compound	functional	remark	Schottky barrier Φn [eV]
CaSi on top of AlN(000-1)	ML-r2SCAN with HSE06 band edges	this method failed a lab check	3.0
CaSi2 on top of GaN(10-10)	ML-r2SCAN with HSE06 band edges	this method failed a lab check	0.7
RhIn on top of ZnS(110)	ML-r2SCAN with HSE06 band edges	this method failed a lab check	1.7
PdCu3 on ZnO(0001)	ML-r2SCAN with HSE06 band edges	this method failed a lab check	0.5
Sb on top of ZnO(10-10)	ML-r2SCAN with HSE06 band edges	this method failed a lab check	0.1
Co on top of AlGaN2(10-10)	ML-r2SCAN with HSE06 band edges	this method failed a lab check	2.1
ZrB2 on top of Si(111)	ML-r2SCAN with HSE06 band edges	this method failed a lab check	0.4
VAu2 on InGaP2(110)	ML-r2SCAN with HSE06 band edges	this method failed a lab check	0.9
Ni2In on GaN(0001)	ML-r2SCAN with HSE06 band edges	this method failed a lab check	0.8
HfOs on Si(111), with segregated Bi	ML-r2SCAN with HSE06 band edges	this method failed a lab check	0.3
W5Si3 on top of Si(111), with Be segregation	ML-r2SCAN with HSE06 band edges	this method failed a lab check	0.6
Al on top of H-terminated diamond(001)	ML-r2SCAN with HSE06 band edges	this method failed a lab check	4.9
VSn2 on top of GaSb(001)	ML-r2SCAN with HSE06 band edges	this method failed a lab check	0.5
La2Sn5 on top of Ga2AsSb(001)	ML-r2SCAN with HSE06 band edges	this method failed a lab check	-0.1
AuPb2 on BeTe(001)	ML-r2SCAN with HSE06 band edges	this method failed a lab check	1.9
C49-TiSi2 on top of AlGaN2(10-10)	ML-r2SCAN with HSE06 band edges	this method failed a lab check	1.3
GdSi on top of AlGaSb2(110)	ML-r2SCAN with HSE06 band edges	this method failed a lab check; 4f levels left out	0.3
ScPd3 on top of Si(001), with Sb segregation	ML-r2SCAN with HSE06 band edges	this method failed a lab check	0.4
ScIr on top of SiGe(001)	ML-r2SCAN with HSE06 band edges	this method failed a lab check	0.4
LaNi3 on top of β-Ga2O3(-201)	ML-r2SCAN with HSE06 band edges	this method failed a lab check	-0.2
YGa6 on top of Cd2SeTe(110)	ML-r2SCAN with HSE06 band edges	this method failed a lab check	-0.2
VIr3 on top of InAlP2(110)	ML-r2SCAN with HSE06 band edges	this method failed a lab check	1.0
NbCr2 on top of diamond(111)	ML-r2SCAN with HSE06 band edges	this method failed a lab check	4.0
ScAl3 on top of ZnSe(001)	ML-r2SCAN with HSE06 band edges	this method failed a lab check	0.7
V2C on CdTe(001)	ML-r2SCAN with HSE06 band edges	this method failed a lab check	0.3
ErBi on top of AlGaN2(0001)	ML-r2SCAN with HSE06 band edges	this method failed a lab check; 4f levels left out	1.4
NbIr3 on top of GaN(000-1)	ML-r2SCAN with HSE06 band edges	this method failed a lab check	1.3
Ta3Au on top of ZnS(001)	ML-r2SCAN with HSE06 band edges	this method failed a lab check	1.2
Sc2Pt on Si(001), with segregated Sb	ML-r2SCAN with HSE06 band edges	this method failed a lab check	0.2
Ir2Si on top of diamond(110)	ML-r2SCAN with HSE06 band edges	this method failed a lab check	4.5
ScNi2Ga on top of ZnS(001)	ML-r2SCAN with HSE06 band edges	this method failed a lab check	0.8
PdTe on top of Si(001), with Cl segregation	ML-r2SCAN with HSE06 band edges	this method failed a lab check	0.6